1. tetragonal AlGa3PRu (P4/mmm): ML-DFT-r2SCAN rigidity modulus 42.5 GPa
2. tetragonal LaCrGa5 (P4/mmm): ML-DFT-r2SCAN rigidity modulus 45.8 GPa